Estimates from a network trained on simulations for known or invented materials:

We ran ML-r2SCAN+rVV10 with HSE06 band edges on Os(0001) deposited on MgO(110) (rock salt structure) and found that its n-type SBH is 3.2 eV.
When a (11-20)-oriented NiRu4P3 surface (space group P63mc, hexagonal) is calculated with ML-DFT-r2SCAN, the surface formation energy is 1.9 J/m^2.
When amorphous Ge10As9S57Te24 is calculated with ML-r2SCAN with HSE06's shift (remark: a learned potential made the glass; this method failed a lab check), the estimated Tauc optical gap is 1.3 eV.
When a-Y-Si-Ta-O-N (cation ratio Y:Si:Ta = 46:46:8, N/(N+O) = 0.3) is calculated with ML-DFT-r2SCAN (remark: a learned potential made the glass), the per-atom formation energy is -2.7 eV/atom.
When WO2Br2 (space group P4/mmm, tetragonal) is calculated with ML-DFT-HSE06, the estimated E_gap is 1.2 eV.
We ran ML-r2SCAN+rVV10 with HSE06 band edges on Pnma Ca3SiO(001) on P63/mmc WSe2(0001) and found that its valence band lineup (Ca3SiO measured from WSe2) is 1.3 eV.
When Sr5Ca3Mn7TiO24 (space group Cm, monoclinic) is calculated with ML-r2SCAN+U, the effective mass of electrons is 0.5 m_0.
When La5RuAg4 (space group P4/mmm, tetragonal) is calculated with ML-DFT-r2SCAN, the Drude plasma energy ħΩ_p is 3.9 eV.
When Hg3SbS4 (space group I-42m, tetragonal) is calculated with ML-DFT-HSE06, the estimated E_gap is 0.0 eV.
When ZnGaMo9PdW3 (space group P42/mmc) is calculated with ML-DFT-r2SCAN, the E_f is 0.0 eV/atom.
We ran ML-DFT-r2SCAN on SrBa2Al (space group P4/mmm) and found that its Drude plasma energy ħΩ_p is 2.5 eV.
We ran ML-r2SCAN with HSE06 band edges on Rb on Ba's site in BaO (space group Fm-3m) (remark: further charges may be stable) and found that its acceptor ionization energy (0/−) is 0.4 eV.